Estimates, from a fitted model

Columns: ML-estimated static permittivity; ML-estimated Debye temperature Θ_D [K]; ML-estimated Young's modulus [GPa]
Mg0.94Zn0.06V2O6 = 11.6 442 90
RuSO5 = 11.6 407 100
La2SrSn3O10 (space group C222, #21) = 17.8 473 200
Ta5Bi17Pb5O43 = 114 267 100
BaSrZnGe2O7 = 9.4 366 100
CeFeO3 = 28.3 448 190
LaGeBS5 = 12.1 307 66
PrGd3O6 = 20.2 370 160
SrAsO2N = 9.9 356 80
VCrO5 = 9.2 399 76
Ba4ZnSn2Se7S2 = 11.5 199 47
TaTiBiO6 = 106 395 170
Ba2Tb0.7Sm0.3NbCe0.018O6.036 = 42.5 413 190
Ca2LaGaO5 = 20.1 468 160
SrMg(SiO3)2 = 7.8 592 160
Tb2MnO4 = 13.8 396 150
GdMn2Zn5O9 = 11.3 411 130
Ba2Dy0.6Y0.4NbCe0.018O6.04 = 42.0 434 200
ReF4 = 5.6 245 47
GaBr (space group F-43m) = 22.8 158 24
NdYO3 = 21.9 445 180
CsTi2(PO4)3 = 13.2 503 130
Ca6Cl7O26V3 = 7.8 323 47
La2NiPdO6 = 18.4 376 150